Formula & Symmetry & Theory & Shear elastic modulus [GPa] \\
\hline
AgAl$_{21}$Ir$_7$La$_2$V$_6$ & #216 & ML-r2SCAN & 92 \\
Se$_7$Sn$_5$ & #12 & ML-r2SCAN & 12 \\